{"formula": "glassy SiYBON (27 at.% Si, 8.3 at.% Y, 6.2 at.% B, 23.4 at.% O and 35 at.% N)", "xc": "ML-r2SCAN+rVV10", "remark": "a learned potential made the glass", "Young's modulus (Y) [GPa]": 142}
{"formula": "glassy phosphorus aluminum lanthanum oxide (Al/(P+Al+La) = 0.43, La/(P+Al+La) = 0.11)", "xc": "ML-r2SCAN+rVV10", "remark": "a learned potential made the glass", "Young's modulus (Y) [GPa]": 72}
{"formula": "amorphous La22Sb20Se58", "xc": "ML-r2SCAN+rVV10", "remark": "a learned potential made the glass", "Young's modulus (Y) [GPa]": 32.6}
{"formula": "amorphous Si31Fe29Ti20Zr20 oxide", "xc": "ML-r2SCAN+rVV10", "remark": "a learned potential made the glass", "Young's modulus (Y) [GPa]": 90}